compound & symmetry & theory & bulk modulus B0 [GPa] \\
\hline
NdRu4As12 & Im-3 & ML-DFT (r2SCAN) & 138 \\
Mg2Al2Se5 & P31m & ML-DFT (r2SCAN) & 31.7 \\
ZrCo4Cu & F-43m & ML-DFT (r2SCAN) & 174 \\
MgBeTi2O6 & R3 & ML-r²SCAN+U+rVV10 & 192 \\
CaNi6Sb4 & P-6m2 & ML-DFT (r2SCAN) & 122 \\
Ti4MgC2S & P21/c & ML-DFT (r2SCAN) & 130 \\
Cr3Pt7 & Amm2 & ML-DFT (r2SCAN) & 224 \\
Tb6V4Cu3Ag3Sb4 & Immm & ML-DFT (r2SCAN) & 85 \\